# Output of a DFT surrogate for possibly hypothetical materials (not first-principles results)

Compound	Space group	Case	Theory	Remark	Transition level above valence band (0/-1) [eV]
Al₂MgS₄	Pnma, #62	Fe_Mg	ML-HSE06	further charges may be stable	3.5